ML estimates for materials that may not exist (not first-principles results)

formula  method  remark  electron injection barrier [eV]
single-layer Bi<sub>2</sub>Se<sub>3</sub>/Sb (01-12)  ML-r2SCAN+rVV10 with HSE06 band edges  this method failed a lab check  -0.73
single-layer PdSe<sub>2</sub>/Ag (110)  ML-r2SCAN+rVV10 with HSE06 band edges  this method failed a lab check  0.69
single-layer WSSe (Se side down)/TiTe<sub>2</sub>  ML-r2SCAN+rVV10 with HSE06 band edges  this method failed a lab check  1.63
monolayer WSSe (S side down) on TaC(100)  ML-r2SCAN+rVV10 with HSE06 band edges  this method failed a lab check  0.19